Estimated by a model fitted to DFT

hexagonal ZrB2(11-20) covered by hexagonal Ru(10-10) / surrogate r2SCAN+rVV10 / work of separation W_sep 4.8 J m⁻²
hexagonal Zr5Al3C(10-11) covered by tetragonal TaP(103) / surrogate r2SCAN+rVV10 / work of separation W_sep 3.2 J m⁻²
Ce(001) bonded to orthorhombic perovskite-type YAlO3(100) / surrogate r2SCAN+rVV10 (remark: this method failed a lab check: a work of adhesion's change between two substrates) / work of separation W_sep 1.6 J m⁻²
body-centered cubic Li(111) covered by L12 Ni3Si(110) / surrogate r2SCAN+rVV10 / work of separation W_sep 2.7 J m⁻²
Tl(0001) bonded to TaN-ended TaN(10−11) (tungsten carbide type) / surrogate r2SCAN+rVV10 (remark: this method has passed no lab check, and failed one on pairs that react) / work of separation W_sep 1.5 J m⁻²
monoclinic BaTi2O5(10-1) covered by tetragonal Co2B(101) / surrogate r2SCAN+rVV10 (remark: this method failed a lab check: work of separation) / work of separation W_sep 1.4 J m⁻²
orthorhombic RbO(011) covered by D03 LaMg3(111) / surrogate r2SCAN+rVV10 (remark: this method failed a lab check: work of separation) / work of separation W_sep 1.1 J m⁻²
tetragonal MnO2(110) covered by cubic SrS(100) / surrogate r2SCAN+rVV10 / work of separation W_sep 0.9 J m⁻²
tetragonal SnO2(100) covered by tetragonal MnF2(100) / surrogate r2SCAN+rVV10 / work of separation W_sep 2.1 J m⁻²
tetragonal CuAlS2(110) covered by face-centered cubic Rh(110) / surrogate r2SCAN+rVV10 (remark: this method failed a lab check: work of separation) / work of separation W_sep 2.3 J m⁻²
cubic spinel ZnAl2S4(110) covered by cubic LaCd(110) / surrogate r2SCAN+rVV10 (remark: this method failed a lab check: work of separation) / work of separation W_sep 1.3 J m⁻²
V(110) bonded to rock salt-type VN(001) / surrogate r2SCAN+rVV10 (remark: this method has passed no lab check, and failed one on pairs that react) / work of separation W_sep 4 J m⁻²
rhombohedral RbNdO2(10-14) covered by hexagonal MgTe(11-20) / surrogate r2SCAN+rVV10 / work of separation W_sep 0.7 J m⁻²
GdFeO3-type SrRuO3(010) covered by cubic Nb3Pt(100) / surrogate r2SCAN+rVV10 / work of separation W_sep 4.4 J m⁻²
P63/mmc BN(0001) on P212121 KAs(010) / surrogate r2SCAN+rVV10 / work of separation W_sep 0.2 J m⁻²
tetragonal Pt3Ge(101) covered by hexagonal NbB2(0001) / surrogate r2SCAN+rVV10 / work of separation W_sep 5.1 J m⁻²
Fm-3m TiN(100) on Fm-3m Cu(110) / surrogate r2SCAN+rVV10 / work of separation W_sep 1.8 J m⁻²
Ce(001) bonded to Nb-ended aluminium diboride-type NbB2(0001) / surrogate r2SCAN+rVV10 (remark: this method has passed no lab check, and failed one on pairs that react) / work of separation W_sep 3.4 J m⁻²
I4/mcm Ta2Si(211) on Fm-3m KCl(100) / surrogate r2SCAN+rVV10 (remark: this method failed a lab check: work of separation) / work of separation W_sep 0.5 J m⁻²
trigonal La2O3(0001) covered by tetragonal Zr2Ni(110) / surrogate r2SCAN+rVV10 (remark: this method failed a lab check: work of separation) / work of separation W_sep 1.9 J m⁻²
tetragonal CaMoO4(101) covered by orthorhombic CuTe(001) / surrogate r2SCAN+rVV10 (remark: this method failed a lab check: work of separation) / work of separation W_sep 0.3 J m⁻²
cubic PbSe(111) covered by orthorhombic PbCl2(001) / surrogate r2SCAN+rVV10 / work of separation W_sep 0.3 J m⁻²
Sb(0001) bonded to olivine-type BeAl2O4(100) / surrogate r2SCAN+rVV10 (remark: this method failed a lab check: a work of adhesion's change between two substrates) / work of separation W_sep 0.6 J m⁻²
hexagonal CdSe(11-20) covered by cubic K2Se(110) / surrogate r2SCAN+rVV10 / work of separation W_sep 0.5 J m⁻²
F-43m InSb(111)A on R-3 CaSnO3(0001) / surrogate r2SCAN+rVV10 / work of separation W_sep 0.7 J m⁻²
Pm-3m CuAu3(111) on Fm-3m Al(111) / surrogate r2SCAN+rVV10 / work of separation W_sep 2.9 J m⁻²
Fm-3m TaC(100) on Cmc21 MoP2(010) / surrogate r2SCAN+rVV10 / work of separation W_sep 1.4 J m⁻²
cubic PbTe(110) covered by sulvanite-type Cu3VSe4(110) / surrogate r2SCAN+rVV10 / work of separation W_sep 0.7 J m⁻²
trigonal La2O3(01-11) covered by InSe(0001) [P6_3/mmc] / surrogate r2SCAN+rVV10 / work of separation W_sep 0.4 J m⁻²
rock-salt NbN(100) covered by cubic ScAs(100) / surrogate r2SCAN+rVV10 / work of separation W_sep 1.4 J m⁻²
tetragonal BaS3(001) covered by CsCl-type VTc(100) / surrogate r2SCAN+rVV10 (remark: this method failed a lab check: work of separation) / work of separation W_sep 3.7 J m⁻²
Pm-3m TmIn3(100) on Pnnm RuAs2(101) / surrogate r2SCAN+rVV10 (remark: this method failed a lab check: work of separation) / work of separation W_sep 2.5 J m⁻²